Compound; Theory; Remark; Electron injection barrier [eV]
YPt3(100)/SiC2N4(100); ML-r²SCAN+rVV10 with HSE06 band edges; this method failed a lab check; 3.1